film of Fe₃Ge on AlN (0001)
functional: ML-r2SCAN meta-GGA
specific interface energy γ_i: 3.15 J m-2

Fd-3m Mg2GeO4(110) on Cmcm NaAlF4(010)
functional: ML-r²SCAN+rVV10 with HSE06 band edges
valence band step from NaAlF₄ to Mg₂GeO₄: 2.35 eV

Hf(ClO₃)₄ (No. 2)
functional: ML-r2SCAN meta-GGA
static k value: 7.7

Rb3LiRu2O8 (P-3m1)
functional: ML-r²SCANh
predicted band gap: 2.21 eV

F-43m ZnSe(110) on Imma NiFe2O4(100) [spinel (110)]
functional: ML-r²SCAN+rVV10 with HSE06 band edges
valence band step from NiFe₂O₄ to ZnSe: 0.68 eV

HoAgGe (No. 186)
functional: ML-HSE06 hybrid DFT
remark: 4f levels left out
predicted band gap: 0.00 eV

InₓGa₁₋ₓP (x = 0.5)/AlAs₁₋ₓPₓ (x = 0.6875) interface, pseudomorphic on InP(001)
functional: ML-HSE06 + SOC
remark: this method failed a lab check
conduction band step from In₀.₅Ga₀.₅P to AlAs₀.₃₁₂₅P₀.₆₈₇₅: -0.14 eV

P-6m2 MoC(11-20) on P-3m1 CaMg2N2(0001)
functional: ML-r²SCAN+rVV10 with HSE06 band edges
remark: this method failed a lab check
Schottky barrier Φ_n: 1.64 eV

Mn₄SiB (No. 156)
functional: ML-r2SCAN meta-GGA
room-temperature resistivity: 92 μΩ·cm

Sr₆AgIn₃ (001) (No. 11)
functional: an ML model of the study of adsorption in HSE06+D4 (starting from r²SCAN's structures)
E_ads of NH₃ (HSE06+D4): -0.85 eV

amorphous Te₀.₃₉Si₀.₂₅Se₀.₂₂S₀.₁₄
functional: ML-r2SCAN meta-GGA
remark: a learned potential made the glass
ε_s: 9.3

Sr₂Ti₃O₈ (No. 173)
functional: ML-HSE06 hybrid DFT
predicted band gap: 4.52 eV

AcZnAsO (No. 129)
functional: ML-r2SCAN meta-GGA
hole effective mass: 0.46 m_0

CaS3 (P21/m), (001) surface, from the bulk band edges
functional: ML-HSE06 hybrid DFT
E_vac − E_VBM: 6.35 eV

Rb2PdGe2S6 (Immm), S on Pd's site
functional: ML-r²SCAN+rVV10 with HSE06 band edges
remark: further charges may be stable
ε(+1/0) − E_v: 0.52 eV

MgFeNiGe2 (I-4m2)
functional: ML-r2SCAN meta-GGA
rigidity modulus: 35.2 GPa